| Formula | Symmetry | Case | Theory | Remark | Valence band maximum below the vacuum level [eV] |
|---|---|---|---|---|---|
| Ag$_{2}$CuF$_{4}$ (silver copper fluoride) | #14 | (010)-oriented surface, from the bulk band edges | ML-r2SCAN | - | 6.22 |
| MgSi$_{2}$O$_{5}$(100) slab | #15 | from the bulk band edges | ML-r2SCAN | - | 7.36 |
| SrTiO3 | I4/mcm | (100) surface, from the bulk band edges | ML-HSE06 | - | 7.17 |
| LiAg2VO4 | P-4 | (112) surface, from the bulk band edges | ML-r2SCAN | - | 5.84 |
| Rb2BaF4 | Cmce | (001) surface, from the bulk band edges | ML-r2SCAN | - | 6.65 |
| Mg3W2H18 | R-3c | (10-11) surface, from the bulk band edges | ML-r2SCAN | - | 6.90 |
| MgGe2O5 | C2/c | (001) surface, from the bulk band edges | ML-r2SCAN | - | 7.40 |
| NASICON-type Na$_{4}$Hf$_{2}$Si$_{3}$O$_{12}$(10$\bar{1}$4) slab | - | from the bulk band edges | ML-r2SCAN | - | 6.09 |
| GdAl$_{2}$CdS$_{5}$ (gadolinium aluminum cadmium sulfide) | #38 | (100)-oriented surface, from the bulk band edges | ML-HSE06 | - | 5.09 |
| NdAlF$_{6}$ (neodymium aluminum fluoride) | #148 | (21$\bar{3}$4)-oriented surface, from the bulk band edges | ML-HSE06 | 4f levels left out | 11.41 |
| La$_{2}$OS$_{2}$(101) slab | #62 | from the bulk band edges | ML-HSE06 | - | 6.19 |
| HgF$_{3}$ (mercury fluoride) | #15 | (10$\bar{1}$)-oriented surface, from the bulk band edges | ML-r2SCAN+U | - | 8.82 |
| BeSnP$_{2}$ (beryllium tin phosphide) | #115 | (201)-oriented surface, from the bulk band edges | ML-HSE06 | - | 5.50 |
| bismuth oxysulfide(110) slab | #15 | from the bulk band edges | ML-r2SCAN+rVV10 | - | 4.98 |
| Zn$_{4}$NiO$_{5}$ (zinc nickel oxide) | #12 | (201)-oriented surface, from the bulk band edges | ML-HSE06 | - | 6.04 |
| minrecordite CaZn(CO$_{3}$)$_{2}$(11$\bar{2}$0) slab | - | from the bulk band edges | ML-HSE06 | - | 7.96 |
| Ba$_{2}$La$_{2}$Ni$_{2}$Ti$_{2}$O$_{11}$(110) slab | #123 | from the bulk band edges | ML-r2SCAN | - | 5.33 |
| PbVO$_{3}$Cl(101) slab | #62 | from the bulk band edges | ML-r2SCAN+rVV10 | - | 7.57 |
| iron(II) fluoride(110) slab | #136 | from the bulk band edges | ML-HSE06 | - | 6.04 |
| C$_{12}$H$_{10}$ZnO$_{5}$S(011) slab | #7 | from the bulk band edges | ML-r2SCAN+rVV10 | - | 6.11 |
| ScSi$_{7}$Ag$_{21}$SF$_{50}$(010) slab | #1 | from the bulk band edges | ML-HSE06 | - | 7.19 |
| sodium sulfate(001) slab | #70 | from the bulk band edges | ML-r2SCAN | - | 7.30 |
| AuTa$_{16}$Mo$_{7}$O$_{48}$ (gold tantalum molybdenum oxide) | #2 | (1$\bar{2}$0)-oriented surface, from the bulk band edges | ML-r2SCAN+U | - | 4.98 |
| ErPSe(101) slab | #62 | from the bulk band edges | ML-r2SCAN | 4f levels left out | 4.18 |
| C5H12N2O | C2/c | (310) surface, from the bulk band edges | ML-r2SCAN | - | 5.60 |
| NiBaO2 (001) surface | Pnma, orthorhombic | from the bulk band edges | ML-HSE06 | - | 5.03 |
| Li3Zn2F7 | I4/mmm | (100) surface, from the bulk band edges | ML-r2SCAN | - | 7.61 |
| barium orthosilicate(010) slab | #11 | from the bulk band edges | ML-HSE06 | - | 6.27 |
| Sr$_{2}$CoSbO$_{6}$(010) slab | #14 | from the bulk band edges | ML-HSE06 | - | 7.28 |
| BaNi$_{2}$Ti$_{2}$O$_{7}$ (barium nickel titanium oxide) | #15 | (110)-oriented surface, from the bulk band edges | ML-HSE06 | - | 6.65 |
| C$_{7}$H$_{14}$N$_{4}$OS($\bar{1}$12) slab | #2 | from the bulk band edges | ML-HSE06 | - | 6.08 |
| ScAgTiO4 | P4/nmm | (100) surface, from the bulk band edges | ML-r2SCAN | - | 5.54 |